Compound & Space group & Case & Theory & Remark & Result \\
\hline
amorphous Al70Si30 oxynitride with 13% N & - & - & ML-DFT (r2SCAN) & a learned potential made the glass & estimated band gap including tail states 3.62 eV \\
CrPSe$_4$ & C2/m & - & ML-r²SCAN+rVV10 and PBEsol+U & - & static relative permittivity 12.6 \\
LaSi$_3$GeIr$_2$Ru & Pnma & - & ML-DFT (r2SCAN) & - & ρ(300 K) 34.0 μΩ·cm \\
CuZn(110)/OsB$_2$(110) interface & - & - & ML-r²SCAN+rVV10 & this method failed a lab check & interfacial work of separation 3.12 J/m² \\
CrHf3S8 & R-3m & - & ML-r²SCAN+rVV10 & - & enthalpy of formation -1.50 eV atom⁻¹ \\
HfNiPd & I4mm & - & ML-DFT (r2SCAN) & - & plasma frequency 4.42 eV \\
Li$_2$Te$_2$O$_5$ & Pbcn & point defect V$_{Te}^{0}$, Te-rich & ML-r²SCAN+U & - & formation energy E$_f$ 5.09 eV \\
Al$_2$SiO$_5$ & Pbam & - & ML-DFT (r2SCAN) & - & modulus of rigidity (G) 126 GPa \\
BaSrMgP$_2$ & Cmc2$_1$ & - & ML-DFT (r2SCAN) & - & electronic contribution to the dielectric constant 7.20 \\
In$_{31}$RuTe$_{16}$S$_{32}$ & Cm & (001) slab & ML-r²SCAN+rVV10 & - & specific surface energy 0.51 J/m² \\
melt-quenched amorphous silicon-antimony-selenium (62 at.% Si, 15 at.% Sb and 23 at.% Se) & - & - & ML-r²SCAN with HSE06's shift & a learned potential made the glass; this method failed a lab check & estimated Tauc gap energy E$_T$ 1.06 eV \\
NaTa3Al2O11 & P-1 & - & ML-DFT (r2SCAN) & without LO-TO splitting & highest phonon wavenumber at q = 0 (without LO–TO splitting) 960 1/cm \\
V$_7$Ga$_2$S$_6$ & Fm-3m & - & ML-DFT (r2SCAN) & - & modulus of rigidity (G) 52 GPa \\
Ba$_3$V$_2$O$_8$ & Cmce & - & ML-r²SCAN0 & without LO-TO splitting & highest phonon wavenumber at q = 0 (without LO–TO splitting) 934 1/cm \\
ScMg$_2$Pt & Pnma & - & ML-DFT (r2SCAN) & - & plasma frequency 3.12 eV \\
(NK$_4$)$_4$P$_4$S$_8$·2H$_2$O & Pbam & - & ML-r²SCAN+rVV10 & - & hole eff. mass 6.5 m0 \\
BaPtP & P-6m2 & - & ML-r²SCAN+rVV10 & without LO-TO splitting & highest phonon wavenumber at q = 0 (without LO–TO splitting) 298 1/cm \\
Be$_6$SiBr$_4$F$_{12}$ & I-43m & (100) slab & ML-DFT (r2SCAN) & - & specific surface energy 0.39 J/m² \\
H2Ti2Ge2O9 & P-3c1 & - & ML-DFT (r2SCAN) & - & enthalpy of formation -2.20 eV atom⁻¹ \\
InP/In$_{0.5}$Ga$_{0.5}$As$_{0.125}$P$_{0.875}$ heterojunction (substrate: GaAs(001)) & - & - & ML-HSE06 + SOC & this method failed a lab check & ΔE$_v$ (first layer relative to the second layer) 0.09 eV \\
Fe$_3$Pd$_4$Sn & Pmmm & (112) slab & ML-DFT (r2SCAN) & - & work function φ 4.61 eV \\
Y$_4$I & P-1 & (010) slab & ML-r²SCAN+rVV10 & - & specific surface energy 0.87 J/m² \\
Ba$_3$Rh$_2$WO$_9$ & R-3m & - & ML-hybrid DFT (HSE06) & - & estimated bandgap 2.79 eV \\
Ti$_3$AlC$_2$/3C-SiC(110) metal-semiconductor junction & - & - & ML-DFT (r2SCAN) & - & areal energy density of the interface -0.01 J/m² \\
Zn$_6$In$_{25}$Fe$_9$ & Cm & - & ML-r²SCAN+U & - & K$_0$ 62 GPa \\
melt-quenched amorphous Al$_{15.9}$La$_{7.6}$Ta$_{6.9}$Si$_{5.8}$O$_{63.9}$ & - & - & ML-hybrid DFT (HSE06) & a learned potential made the glass & estimated band gap including tail states 5.34 eV \\
Nb(110)/BaF$_2$(111) interface & - & - & ML-r²SCAN+rVV10 & this method failed a lab check & interfacial work of separation 0.66 J/m² \\
CuAuTa$_2$ & Pmmm & point defect V$_{Cu}^{0}$, Cu-rich & ML-DFT (r2SCAN) & - & formation energy E$_f$ 1.61 eV \\
C7H8BBrO3 & P-1 & - & ML-hybrid DFT (HSE06) & - & electronic contribution to the dielectric constant 2.78 \\
C$_{14}$H$_8$Cu$_2$N$_6$O & C2/c & point defect V$_{N}$ & ML-r²SCAN+rVV10 with HSE06 band edges & further charges may be stable & charge-state transition level (0/-) referenced to the VBM 0.92 eV \\
Re3Al on amorphous Al2O3 & - & - & ML-DFT (r2SCAN) & a learned potential made the glass & unrelaxed W$_{sep}$ 2.05 J/m² \\
Cs$_8$AlO$_4$ & I4/mcm & (411) slab & ML-DFT (PBEsol) & - & work function φ 1.88 eV \\